# Learned estimates of DFT results (not first-principles results)

RuAl(110) deposited on scheelite-structured BaWO4(001)
functional: ML-r2SCAN+rVV10 with HSE06 band edges
n-type barrier height: 2.0 eV